Approximate values from a learned model for possibly hypothetical materials.

With ML-HSE06, we obtain for Ni2TlRb2F7 (I4/mmm) an estimated bandgap of 5.40 eV.
Calculations on MgSiO3 (R-3) with ML-r2SCAN yield an ε(0) of 9.3.
With ML-G0W0 with spin-orbit coupling, we obtain for PaInSr2S6 (Fm-3m) an estimated bandgap of 2.87 eV.
Calculations on Fm-3m NaF (100)/P-4m2 Si3Ge (210) [diamond structure (310)] with ML-r²SCAN+rVV10 with HSE06 band edges yield a valence band offset E_v(NaF) − E_v(Si3Ge) of -5.61 eV.
Calculations on the interface of In0.1875Al0.3125Ga0.5As with Al0.1875Ga0.8125As0.9375Sb0.0625, strained to In0.1875Ga0.8125P (001) with ML-HSE06 + spin-orbit coupling (remark: this method failed a lab check) yield a conduction band offset E_c(Al0.1875Ga0.8125As0.9375Sb0.0625) − E_c(In0.1875Al0.3125Ga0.5As) of 0.04 eV.
With ML-r²SCAN+rVV10 on a learned potential's paths, we obtain for migration of the Pd vacancy in PdK3H5 (P4/mbm) (ion charge: 2, path: the easiest) a migration energy barrier of 1.35 eV.
Calculations on the La3S4–AlGaN2 (000-1) interface with ML-r2SCAN yield an interfacial energy per unit area (γ_int) of 1.49 J m-2.
Calculations on YInSi3GeIr4 (P4/mmm) with ML-r2SCAN yield a shear modulus of 77 GPa.
Calculations on NiO2Zr2N2 (C2/m) with ML-r²SCAN+rVV10 yield a B_0 of 181 GPa.
With ML-r²SCAN and HSE06, we obtain for BiY3O7 (C222_1) an ε(0) of 18.8.
Calculations on a-Te-Ga-As (8 at.% Ga and 7 at.% As, balance Te) with ML-r²SCAN+D3 (remark: a learned potential made the glass) yield a formation energy E_f of 0.05 eV/atom.
With ML-DD-RSH-CAM, we obtain for Sc_{Y} in AlY3O6 (Cmc2_1) (remark: further charges may be stable) a (+/0) CTL above the VBM of 1.55 eV.
With ML-r²SCAN+U and HSE06, we obtain for CaW2(AsO4)3 (P-1) an ε(0) of 16.0.
With ML-r2SCAN, we obtain for amorphous Co79Ti21 (remark: a learned potential made the glass) a density of 7.92 g/cm^3.
Calculations on Ca2Rh4OSb3 (P-4m2) with ML-r2SCAN yield a B_0 of 116 GPa.
Calculations on Hg0.0625Zn0.625Cd0.3125S/Hg0.3125Zn0.6875S0.875Se0.125 on GaAs(110) with ML-HSE06 + spin-orbit coupling (remark: this method failed a lab check) yield a conduction band offset E_c(Hg0.3125Zn0.6875S0.875Se0.125) − E_c(Hg0.0625Zn0.625Cd0.3125S) of -0.31 eV.
Calculations on bilayer ScOCl with ML-r²SCAN+rVV10 (remark: this method failed a lab check) yield a reversible work of separation per unit interface area of 0.209 J m-2.
With ML-r²SCAN+rVV10, we obtain for C11H15Cl2ISe2 (Cmc2_1) an estimated bandgap of 2.64 eV.
Calculations on glassy Si–La–B–Ge–O (14.6 at.% Si, 13.9 at.% La, 5.1 at.% B, 2.9 at.% Ge and 63.5 at.% O) with ML-r²SCAN+rVV10 (remark: a learned potential made the glass) yield a Young's modulus of 69 GPa.
Calculations on NiZn6O8 (Fm-3m) with ML-r²SCAN+U (remark: without LO-TO splitting) yield a top zone-centre optical mode of 591 cm-1.
With ML-HSE06 + spin-orbit coupling, we obtain for the interface of Al0.0625Ga0.9375As0.9375Sb0.0625 with GaAs, strained to GaAs (110) (remark: this method failed a lab check) a conduction band offset E_c(GaAs) − E_c(Al0.0625Ga0.9375As0.9375Sb0.0625) of -0.02 eV.
Calculations on Ga2Cu2PdNiZr2 (P-4m2) with ML-r2SCAN yield an estimated bandgap of 0.00 eV.
Calculations on migration of the Li vacancy in MnCoLi2O4 (I-42m) (ion charge: 1, path: the easiest) with ML-HSE06 on a learned potential's paths yield a migration energy barrier of 0.73 eV.
Calculations on the ZrNCl monolayer/W (110) interface with ML-r²SCAN+rVV10 with HSE06 band edges (remark: this method failed a lab check) yield an electron Schottky barrier of 0.08 eV.